Surrogate-model predictions

ML-estimated r2SCAN+rVV10 predicts that P213 RhSi(100) on P6422 TaSi2(10-11) has a work of separation per unit area of 3.37 J/m^2.

ML-estimated r2SCAN+rVV10 predicts that a film of SrCaSi (001) [Pnma] on BaAgSb (0001) [P6_3/mmc] has a work of separation per unit area of 1.16 J/m^2.